Surrogate-model predictions

{"compound": "hexagonal Co (101̄1)/tetragonal YSi₂ (101) interface", "method": "ML-predicted r2SCAN+rVV10", "W_sep [J m⁻²]": 3.7}
{"compound": "cubic BeSe (111)A/trigonal CaMg₂As₂ (0001) interface", "method": "ML-predicted r2SCAN+rVV10", "W_sep [J m⁻²]": 0.7}
{"compound": "Cd (0001) in contact with HfO₂ (1̄11) (baddeleyite type)", "method": "ML-predicted r2SCAN+rVV10", "remark": "this method failed a lab check: a work of adhesion's change between two substrates", "W_sep [J m⁻²]": 0.6}
{"compound": "tetragonal Sr₃Ti₂O₇ (001)/half-Heusler LiZnP (110) interface", "method": "ML-predicted r2SCAN+rVV10", "W_sep [J m⁻²]": 1}
{"compound": "Pnma PdSi(101) on I4/m Ta4N5(100)", "method": "ML-predicted r2SCAN+rVV10", "W_sep [J m⁻²]": 2.2}
{"compound": "cubic K₂PdCl₆ (111)/cubic Xe (111) interface", "method": "ML-predicted r2SCAN+rVV10", "W_sep [J m⁻²]": 0.1}
{"compound": "monoclinic Pd₇Se₂ (001)/hexagonal Zr₃Al₃C₅ (0001) interface", "method": "ML-predicted r2SCAN+rVV10", "W_sep [J m⁻²]": 3.4}
{"compound": "hexagonal Hf (0001)/hexagonal PbI₂ (0001) interface", "method": "ML-predicted r2SCAN+rVV10", "remark": "this method failed a lab check: work of separation", "W_sep [J m⁻²]": 0.9}
{"compound": "fcc Pd (110)/tetragonal AgAlSe₂ (103) interface", "method": "ML-predicted r2SCAN+rVV10", "remark": "this method failed a lab check: work of separation", "W_sep [J m⁻²]": 2.5}
{"compound": "F-43m GaP(111)B on P-3m1 CaCd2As2(0001)", "method": "ML-predicted r2SCAN+rVV10", "W_sep [J m⁻²]": 1.2}
{"compound": "P-3m1 Mg3Sb2(10-11) on Fm-3m Li2Te(111)", "method": "ML-predicted r2SCAN+rVV10", "W_sep [J m⁻²]": 0.6}
{"compound": "hexagonal Pt₂B (0001)/C15 YNi₂ (111) interface", "method": "ML-predicted r2SCAN+rVV10", "W_sep [J m⁻²]": 4}
{"compound": "hexagonal CrSb (101̄0)/cubic NiAl (110) interface", "method": "ML-predicted r2SCAN+rVV10", "W_sep [J m⁻²]": 2}
{"compound": "P63/mmc Cr2AlC(0001) on Fm-3m ScAs(100)", "method": "ML-predicted r2SCAN+rVV10", "W_sep [J m⁻²]": 3}
{"compound": "MAX-phase V₂GaC (0001)/SiO₂ (001) [I4̄2d] interface", "method": "ML-predicted r2SCAN+rVV10", "remark": "this method failed a lab check: work of separation", "W_sep [J m⁻²]": 2.9}
{"compound": "orthorhombic SrRuO₃ (010)/bcc Li (100) interface", "method": "ML-predicted r2SCAN+rVV10", "W_sep [J m⁻²]": 3.2}
{"compound": "Ag(001) on VN(110) (rock salt structure)", "method": "ML-predicted r2SCAN+rVV10", "remark": "this method has passed no lab check, and failed one on pairs that react", "W_sep [J m⁻²]": 2}
{"compound": "cubic HfRu (111)/monoclinic Cu₂SnS₃ (010) interface", "method": "ML-predicted r2SCAN+rVV10", "remark": "this method failed a lab check: work of separation", "W_sep [J m⁻²]": 3.2}
{"compound": "monoclinic HfS₃ (001)/hexagonal AlN (112̄0) interface", "method": "ML-predicted r2SCAN+rVV10", "W_sep [J m⁻²]": 0.4}
{"compound": "Hf(0001) on YVO4(100) (zircon structure)", "method": "ML-predicted r2SCAN+rVV10", "remark": "this method failed a lab check: a work of adhesion's change between two substrates", "W_sep [J m⁻²]": 2.4}
{"compound": "Cm ScAl3N4(010) [wurtzite (11-20)] on P-3m1 Ba5Nb4O15(0001)", "method": "ML-predicted r2SCAN+rVV10", "W_sep [J m⁻²]": 1}
{"compound": "P4/mmm MnGa(001) on I4/mmm TiH2(101)", "method": "ML-predicted r2SCAN+rVV10", "W_sep [J m⁻²]": 2.9}
{"compound": "trigonal TiSe₂ (0001)/β-Ta₂N (0001) interface", "method": "ML-predicted r2SCAN+rVV10", "W_sep [J m⁻²]": 2.4}
{"compound": "Pnma TiSi(110) on R-3c GaF3(10-14)", "method": "ML-predicted r2SCAN+rVV10", "remark": "this method failed a lab check: work of separation", "W_sep [J m⁻²]": 1.6}